{"formula": "Y2FeGa8", "sg": "P4/mmm", "xc": "ML-r²SCAN", "resistivity–mean free path product along the worst axis [×10⁻¹⁶ Ω m²]": 28.2}
{"formula": "Ba3Pt3Y8", "sg": "Immm", "xc": "ML-r²SCAN", "resistivity–mean free path product along the worst axis [×10⁻¹⁶ Ω m²]": 57}